ML estimates for real and hypothetical materials (not simulated directly)

cubic BaS(100) with an orthorhombic MgSiN2(100) overlayer / ML-r2SCAN+rVV10 / interfacial dipole shift 1.3 eV
triclinic C4H7OI (P-1, no. 2) / ML-r²SCAN / r2SCAN band gap without spin-orbit coupling 3.6 eV